Estimates, from a fitted model

For each compound: ML-estimated coefficient of thermal conductivity [W/(m K)]; ML-estimated mean atomic volume [Å³ per atom]
LiBiSe2O8 1.28, 13.14
Cd0.86Sr0.14F2 1.70, 13.43
NdS6Y3 1.65, 23.1
Al0.87B0.13N 10.6, 10.07
Sn0.15Pb0.85S 0.79, 25.9
CsHSe 1.01, 29.9
TiTe5 5.9, 30.8
Zn2Mg4Ti3Cd3O15 2.71, 11.40
Li2CoPb3S8 0.77, 22.0
NaSbN2 12.3, 12.93
germanium(II) oxide 6.4, 15.04
TbAgS2 (No. 113) 1.04, 22.0
Li0.2Zn0.06Cd0.94P2 2.09, 21.7
CaCr12Fe4 7.3, 13.08
EuInO3 6.7, 13.53
Ti0.89Hf0.11N 44.3, 9.87
CaBa4Se5 2.51, 33.6
AgNdSeS 0.92, 23.8
Nd2Ni12P7 5.2, 12.90
Na2AsH5O6 (No. 14) 1.23, 10.43
CuH4SeO6 2.23, 10.10
bromine pentoxide 2.19, 15.94
Zn0.55Ba0.45S (No. 225) 1.16, 23.7
RbBr2Cl 0.52, 34.0